| Crystal | Space group | Case | Functional | Remark | Result |
|---|---|---|---|---|---|
| ordered In0.5Al1.5O3 | No. 2 | In_i defect | an ML model of the study of a defect (r²SCAN, against HSE06's band edges) | further charges may be stable | formation energy of the defect with the Fermi level at mid-gap, under growth conditions that favour it 4.1 eV |
| MgCo2SiSe2S2 | No. 42 | V_S defect, in the growth that favours it most | ML-r²SCAN with HSE06 band edges | further charges may be stable | formation energy (E_F = E_g/2) 2.2 eV |
| Na4IrSbO6 | C2 | interstitial Ir, in the growth that favours it most | ML-r²SCAN with HSE06 band edges | further charges may be stable | formation energy (E_F = E_g/2) 5.9 eV |
| AgCa2InS4 | Cmmm | Ca on In's site | an ML model of the study of a defect (r²SCAN+rVV10, against HSE06's band edges) | further charges may be stable | formation energy of the defect with the Fermi level at mid-gap, under growth conditions that favour it 0.1 eV |
| B3AlP4 | I-42m | Si on P's site | an ML model of the study of a defect (r²SCAN, against HSE06's band edges) | further charges may be stable | formation energy of the defect with the Fermi level at mid-gap, under growth conditions that favour it 1.2 eV |
| Mg3Si2O5Cl4 | P31m | Cl vacancy, in the growth that favours it most | ML-r²SCAN with HSE06 band edges | further charges may be stable | formation energy (E_F = E_g/2) 0.9 eV |
| BeP2 | No. 15 | Si_P defect | an ML model of the study of a defect (r²SCAN, against HSE06's band edges) | further charges may be stable | formation energy of the defect with the Fermi level at mid-gap, under growth conditions that favour it 1.6 eV |
| Ba3Te2O9 | P63/mmc | K on Ba's site, in the growth that favours it most | ML-r²SCAN with HSE06 band edges | further charges may be stable | formation energy (E_F = E_g/2) 0.4 eV |
| Mg3Al2Si3O12 | Ia-3d | F on O's site, in the growth that favours it most | ML-r²SCAN with HSE06 band edges | further charges may be stable | formation energy (E_F = E_g/2) 0.5 eV |
| SrSI | No. 12 | F_I defect | an ML model of the study of a defect (r²SCAN+rVV10, against HSE06's band edges) | further charges may be stable | formation energy of the defect with the Fermi level at mid-gap, under growth conditions that favour it 1.2 eV |
| Ag7NaSb12P14 | No. 6 | Cu_i defect | an ML model of the study of a defect (r²SCAN, against HSE06's band edges) | further charges may be stable | formation energy of the defect with the Fermi level at mid-gap, under growth conditions that favour it 0.9 eV |
| ZnCu2SiS2Se2 | No. 5 | Sb_S defect | an ML model of the study of a defect (r²SCAN, against HSE06's band edges) | further charges may be stable | formation energy of the defect with the Fermi level at mid-gap, under growth conditions that favour it 1.5 eV |
| SnIn2ZnP4 | No. 121 | Mo_Sn defect | an ML model of the study of a defect (r²SCAN, against HSE06's band edges) | further charges may be stable | formation energy of the defect with the Fermi level at mid-gap, under growth conditions that favour it 2.2 eV |
| YNiBiSe2S3 | Ama2 | S vacancy, in the growth that favours it most | ML-r²SCAN with HSE06 band edges | further charges may be stable | formation energy (E_F = E_g/2) 1.0 eV |
| ZnAs2 | No. 98 | Zr_As defect, in the growth that favours it most | ML-r²SCAN with HSE06 band edges | further charges may be stable | formation energy (E_F = E_g/2) 3.0 eV |
| SnMgLi2Se4 | No. 7 | F_Se defect, in the growth that favours it most | ML-r²SCAN+rVV10 with HSE06 band edges | further charges may be stable | formation energy (E_F = E_g/2) 1.8 eV |
| ordered Mg0.75Zn0.25Se | No. 215 | Se_Mg defect, in the growth that favours it most | ML-r²SCAN+rVV10 with HSE06 band edges | further charges may be stable | formation energy (E_F = E_g/2) 1.7 eV |
| GaGeTe3 | No. 9 | Cl_Te defect, in the growth that favours it most | ML-r²SCAN+rVV10 with HSE06 band edges | further charges may be stable | formation energy (E_F = E_g/2) 0.9 eV |
| MgSiO3 | No. 148 | F_O defect, in the growth that favours it most | ML-r²SCAN with HSE06 band edges | further charges may be stable | formation energy (E_F = E_g/2) 0.8 eV |
| Mg3TeSe2 | No. 9 | N_Se defect, in the growth that favours it most | ML-r²SCAN+rVV10 with HSE06 band edges | further charges may be stable | formation energy (E_F = E_g/2) 1.2 eV |
| SnCaTeSe | No. 129 | C_Se defect, in the growth that favours it most | ML-r²SCAN+rVV10 with HSE06 band edges | further charges may be stable | formation energy (E_F = E_g/2) 3.6 eV |
| YBaKGe2O7 | No. 14 | Ca_Y defect, in the growth that favours it most | ML-r²SCAN with HSE06 band edges | further charges may be stable | formation energy (E_F = E_g/2) 0.1 eV |
| GaBSeS2 | No. 109 | Cl_Se defect, in the growth that favours it most | ML-r²SCAN+rVV10 with HSE06 band edges | further charges may be stable | formation energy (E_F = E_g/2) 1.6 eV |
| HfSr2S4 | No. 11 | P_S defect, in the growth that favours it most | ML-r²SCAN+rVV10 with HSE06 band edges | further charges may be stable | formation energy (E_F = E_g/2) 1.7 eV |
| tetragonal Cu2S | - | N_S defect, in the growth that favours it most | ML-r²SCAN with HSE06 band edges | further charges may be stable | formation energy (E_F = E_g/2) 2.9 eV |
| InP | No. 216 | Ce_In defect, in the growth that favours it most | ML-r²SCAN+rVV10 with HSE06 band edges | further charges may be stable | formation energy (E_F = E_g/2) 2.2 eV |
| Pd3Ta2Se8 | No. 55 | substitutional vanadium impurity at the Ta site, in the growth that favours it most | ML-r²SCAN with HSE06 band edges | further charges may be stable | formation energy (E_F = E_g/2) 0.4 eV |
| PdCaP2O7 | No. 74 | F_O defect, in the growth that favours it most | ML-r²SCAN with HSE06 band edges | further charges may be stable | formation energy (E_F = E_g/2) 1.6 eV |
| Al2Cu2Te3O | No. 5 | V_Te defect, in the growth that favours it most | ML-r²SCAN with HSE06 band edges | further charges may be stable | formation energy (E_F = E_g/2) 2.9 eV |
| In2Sm3Nd3Se6S6 | No. 4 | substitutional vanadium impurity at the Nd site, in the growth that favours it most | ML-r²SCAN+rVV10 with HSE06 band edges | further charges may be stable | formation energy (E_F = E_g/2) 1.4 eV |
| SrZr2Ti4Ni2O15 | Cmm2 | interstitial Ti, in the growth that favours it most | ML-r²SCAN with HSE06 band edges | further charges may be stable | formation energy (E_F = E_g/2) -1.0 eV |
| La4Si2O7Se3 | No. 141 | Nd_La defect, in the growth that favours it most | ML-r²SCAN with HSE06 band edges | further charges may be stable | formation energy (E_F = E_g/2) 0.0 eV |